{"compound": "Hg₂Ni₁₂Sn₇", "space_group": "No. 174", "method": "ML-r2SCAN", "ωp [eV]": 3.33}
{"compound": "Y₁₀Sn₃As₃", "space_group": "No. 225", "method": "ML-r2SCAN", "ωp [eV]": 1.82}
{"compound": "YMgZn7In3", "space_group": "P4/mnc", "method": "ML-r2SCAN", "ωp [eV]": 5.20}
{"compound": "Y₁₂Zn₃SiIr₃Au", "space_group": "No. 6", "method": "ML-r2SCAN", "ωp [eV]": 1.64}